Learned estimates of DFT results for possibly hypothetical materials.

[ML-r²SCAN+rVV10 shifted to the HSE06 gap] Sr2CaTe3 (Immm): refractive index at 589 nm = 2.52
[ML-r²SCAN shifted to the HSE06 gap] ScTiPt2Sn2 (Pm): refractive index at 589 nm = 5.47
[ML-r²SCAN shifted to the HSE06 gap] Ho4Si3S12 (P2_1/c): refractive index at 589 nm = 2.54
[ML-r²SCAN+rVV10 shifted to the HSE06 gap] Tl2BaI4 (Cmmm): refractive index at 589 nm = 2.25
[ML-r²SCAN+rVV10 shifted to the HSE06 gap] Cs3CaCd2Br9 (P-3m1): refractive index at 589 nm = 1.90
[ML-r²SCAN+rVV10 shifted to the HSE06 gap] ordered SrTe0.5S0.5 (P6_3/mmc): refractive index at 589 nm = 2.36
[ML-r²SCAN shifted to the HSE06 gap] AgZnCrF6 (P-31c): refractive index at 589 nm = 1.57
[ML-r²SCAN+rVV10 shifted to the HSE06 gap] Rb8Sr3ScSn2Sb7 (R-3m): refractive index at 589 nm = 3.70
[ML-r²SCAN shifted to the HSE06 gap] Cs3KNb2Pb2 (Pm): refractive index at 589 nm = 3.40
[ML-r²SCAN+U shifted to the HSE06 gap] SrMn3(SiO3)4 (R32): refractive index at 589 nm = 1.71
[ML-r²SCAN+rVV10 shifted to the HSE06 gap] YF2Br (Cmcm): refractive index at 589 nm = 1.79
[ML-r²SCAN+rVV10 shifted to the HSE06 gap] Ba4AsTe2Br (Cmmm): refractive index at 589 nm = 2.71
[ML-r²SCAN shifted to the HSE06 gap] SrPd(BO3)2 (R-3): refractive index at 589 nm = 2.27
[ML-r²SCAN shifted to the HSE06 gap] RhSbSe3 (Pnma): refractive index at 589 nm = 5.24
[ML-r²SCAN shifted to the HSE06 gap with spin–orbit coupling] FrFe(SeO4)2 (R-3): refractive index at 589 nm = 1.82
[ML-r²SCAN+rVV10 shifted to the HSE06 gap] Mg2TeS (R-3m): refractive index at 589 nm = 2.74